amorphous Hf<sub>0.85</sub>Mg<sub>0.15</sub>O<sub>1.85</sub> | ML-r2SCAN+rVV10 (remark: a learned potential made the glass) | density 8.91 g/cc
amorphous La51Ge49 oxynitride with 35% N | ML-r2SCAN+rVV10 (remark: a learned potential made the glass) | density 5.69 g/cc
amorphous Nb61Ca20In19 oxide | ML-r2SCAN+rVV10 (remark: a learned potential made the glass) | density 4.71 g/cc
amorphous hafnium aluminum zirconium oxynitride (Al/(Hf+Al+Zr) = 0.19, Zr/(Hf+Al+Zr) = 0.1, N/(N+O) = 0.13) | ML-r2SCAN+rVV10 (remark: a learned potential made the glass) | density 8.32 g/cc
amorphous Zn<sub>0.46</sub>Al<sub>0.29</sub>Hf<sub>0.18</sub>Si<sub>0.07</sub>O<sub>1.4</sub> | ML-r2SCAN+rVV10 (remark: a learned potential made the glass) | density 5.53 g/cc
amorphous Si<sub>0.51</sub>Al<sub>0.45</sub>Mg<sub>0.04</sub>O<sub>1.74</sub> | ML-r2SCAN+rVV10 (remark: a learned potential made the glass) | density 2.58 g/cc
amorphous K<sub>0.39</sub>Ta<sub>0.31</sub>Ti<sub>0.13</sub>B<sub>0.17</sub> | ML-DFT-r2SCAN (remark: a learned potential made the glass) | density 5.40 g/cc
amorphous W74Lu26 oxide | ML-r2SCAN+rVV10 (remark: a learned potential made the glass) | density 6.14 g/cc
amorphous Ti<sub>0.41</sub>Ga<sub>0.35</sub>Si<sub>0.24</sub>O<sub>1.82</sub> | ML-r2SCAN+rVV10 (remark: a learned potential made the glass) | density 3.75 g/cc
amorphous Te<sub>0.72</sub>Si<sub>0.15</sub>P<sub>0.13</sub>O<sub>2.06</sub> | ML-r2SCAN+rVV10 (remark: a learned potential made the glass) | density 4.87 g/cc
amorphous In<sub>0.26</sub>Sb<sub>0.22</sub>Se<sub>0.52</sub> | ML-r2SCAN+rVV10 (remark: a learned potential made the glass) | density 5.57 g/cc
amorphous Na38Al32Si30 oxide | ML-r2SCAN+rVV10 (remark: a learned potential made the glass) | density 2.47 g/cc